Estimates for ideal, clean interfaces

According to ML-predicted r²SCAN+rVV10, rhombohedral MoB2(10-14) deposited on tetragonal Mn2Au(110) has an ideal work of separation (W_sep) of 3.1 J/m2.
According to ML-predicted r²SCAN+rVV10, fcc Rh(110) deposited on orthorhombic Ti3B4(001) has an ideal work of separation (W_sep) of 5.1 J/m2.
At the ML-predicted r²SCAN+rVV10 level, P63/mmc Ta2GaC(0001) on R-3 MgPSe3(0001) (remark: this method failed a lab check: work of separation) shows an ideal work of separation (W_sep) of 3.6 J/m2.
According to ML-predicted r²SCAN+rVV10, orthorhombic FeAl6(100) deposited on hexagonal Re(10-10) has an ideal work of separation (W_sep) of 3.9 J/m2.